ML-r²SCAN gives Ni₃Se₂ in R32 a vibrational free energy (600 K) of -134 meV/atom. ML-r²SCAN predicts that Li2HfS3 in C2/c has a vibrational free energy (600 K) of -118 meV/atom. ML-r²SCAN gives HfTi3C4 in Pm-3m a vibrational free energy (600 K) of -12 meV/atom. ML-r²SCAN predicts that RbTl3F6 in Fm-3m has a vibrational free energy (600 K) of -212 meV/atom. ML-r²SCAN+U gives BaBi₃Fe₃PtO₁₂ in R3 a vibrational free energy (600 K) of -78 meV/atom. ML-r²SCAN predicts that Zr₂Fe₃Si in P6₃/mmc has a vibrational free energy (600 K) of -108 meV/atom. ML-r²SCAN+rVV10 gives HgCd₃Te₄ in Pmn2₁ a vibrational free energy (600 K) of -260 meV/atom. ML-r²SCAN gives SrVS₃F in Pnma a vibrational free energy (600 K) of -122 meV/atom.